As22Se63In15 glass was studied in ML-r²SCAN (remark: a learned potential made the glass), where its static dielectric constant equals 15.3.